Estimates, from a fitted model

For each compound: ML-estimated band gap E_g [electron-volts]; ML-estimated volume per atom [Å³ per atom]; ML-estimated Debye temperature [K]; ML-estimated melting point T_m [kelvin]; ML-estimated Hill shear modulus [GPa]
P-3m1 Ge6Te7 = 0.63 27 198 810 19.5
Na3Eu3Sc3PtO11 = 2.63 12.9 415 1900 60
TiBiS3 = 0.52 22 235 1200 23.9
KInSe3 = 2.01 30 164 830 10.5
B0.98Pd0.02As = 1.75 13.7 637 1900 120
Y2Ta3AgO11 = 3.85 12.5 386 1800 65
CuAlCl2 = 3.06 21 232 570 13.6
EuCdGe0.98Sn0.02Se4 = 2.21 27 191 1200 17.7
P-1 Sm2Te4WO14 = 3.49 14.6 288 1300 32.9
Cs1.9K0.1AgBiBr6 = 2.14 36 137 820 8.8
Te0.81Se0.19 = 0.54 32 152 660 14.8
P1 Zn2Sb2O7 = 3.57 11.7 459 1600 71
Cu2ZnSn0.53Si0.47S4 = 1.98 19.1 327 1300 32.0
Ba2TlGeSbTe5 = 0.72 35 143 1100 12.3
Ba0.08Sr1.92MnMoO6 = 1.47 12.9 427 1900 61
Cmc21 Lu3InSe6 = 1.98 26 205 1600 25.4